{"formula": "manganese antimonide in contact with AlGaSb₂(110)", "xc": "ML-r2SCAN with HSE06 band edges", "remark": "this method failed a lab check", "n-type Schottky barrier [eV]": 0.5}
{"formula": "TcBaO₄I", "sg": "C2/m", "xc": "ML-r2SCAN+rVV10", "mh [m_e]": 1.9}
{"formula": "ordered AlAs₀.₈P₀.₂", "sg": "C2", "case": "(021) face", "xc": "ML-r2SCAN+rVV10", "E_vac − E_VBM [eV]": 5.7}
{"formula": "ordered Mg₀.₅Hg₀.₅As₂", "sg": "C2", "xc": "ML-r2SCAN and r2SCAN+rVV10", "electronic contribution to the dielectric constant": 13}
{"formula": "amorphous Ti76Pb16Ta8 oxide", "xc": "ML-r2SCAN+rVV10", "remark": "a learned potential made the glass", "material density [g/cm³]": 5.3}
{"formula": "Rh₅Ni₄", "sg": "I4/mmm", "xc": "ML-r2SCAN, quasi-harmonic to first order", "mean linear thermal expansion coefficient at room temperature from r2SCAN [×10⁻⁶ K⁻¹]": 10}
{"formula": "TiSr₃As₂Se₇O₃", "sg": "P2₁/c", "case": "(100) face", "xc": "ML-DFT (PBEsol)", "E_vac − E_VBM [eV]": 5.5}
{"formula": "NbCrN in contact with aluminum phosphide (001)", "xc": "ML-r2SCAN meta-GGA", "specific interfacial energy [J m-2]": 0.5}